Machine-learning estimates, not calculations

estimated HSE06 run on diamond, nearest-neighbor pair of an extra, interstitial Li atom and a Si atom occupying a C site finished: energy released by the reaction Si_C(0) + Li_i(0) → Si_C–Li_i(0) = 0.49 eV
surrogate HSE06 run on 4H-SiC (space group P63mc), single Ca atom replacing C in the first coordination shell of a single B atom replacing Si finished: pair binding energy at total charge +1 = 2.98 eV
estimated HSE06 run on germanium, Ni on Ge's site next to Zn on Ge's site finished: binding energy (positive if they attract) (Ni_Ge(0) + Zn_Ge(-2) + 2 h⁺ → Ni_Ge–Zn_Ge(0)) = 0.59 eV
estimated HSE06 run on beta-Ga2O3, As_O-Cl_O complex finished: Fermi-level-dependent binding energy at mid-gap = -0.06 eV
surrogate HSE06 run on InGaZnO4 (space group P2/m), Y on the In sublattice in the first coordination shell of P at a site normally held by Zn, an ordered alloy finished: charge-conserving binding energy for P_Zn(+1) + Y_In(0) → P_Zn–Y_In(+1) = 0.2 eV
estimated HSE06 run on In0.5Ga0.5As, with In and Ga in alternate (001) planes (the real alloy is mostly random), Sn on In's site next to interstitial As finished: energy gain upon Sn_In(+1) + As_i(+1) + 2 e⁻ → Sn_In–As_i(0) = 0.01 eV
ML-estimated HSE06 run on HfSiO4 (space group I41/amd), aluminum replacing a silicon atom paired with zinc in place of one hafnium atom finished: binding energy for Al_Si(-1) + Zn_Hf(-1) → Al_Si–Zn_Hf(-2) = 0.09 eV
estimated HSE06 run on bixbyite In2O3 (space group Ia-3), Zn_In-Co_i pair finished: neutral binding energy = 2.66 eV
ML-estimated HSE06 run on quartz-type GeO2, Al_Ge-Sr_Ge complex finished: complex binding energy for total charge +1 = 1.82 eV
ML-HSE06 run on anatase TiO2, nearest-neighbour pair of one Ni atom in an interstitial position and Li at a site normally held by Ti finished: energy gain upon Li_Ti(-1) + Ni_i(+2) → Li_Ti–Ni_i(+1) = 0.98 eV
ML-HSE06 run on HfO2 (space group Pca21), titanium in place of one hafnium atom next to a Be_i interstitial finished: pair binding energy (Ti_Hf(-2) + Be_i(-2) → Ti_Hf–Be_i(-4)) = -0.09 eV
estimated HSE06 run on monoclinic ZrO2, complex of C replacing an O atom and In replacing a Zr atom finished: energy gain upon C_O(+6) + In_Zr(-1) → C_O–In_Zr(+5) = 1.72 eV